Output of a DFT surrogate for possibly hypothetical materials (not simulated directly).

According to ML-r2SCAN+rVV10 with HSE06 band edges, the Ti(0001)/1L-Bi2Se3 junction (remark: this method failed a lab check) has an electron barrier of -0.4 eV.
According to ML-r2SCAN+rVV10 with HSE06 band edges, monolayer SnS on Ta(110) (remark: this method failed a lab check) has an electron barrier of 1.0 eV.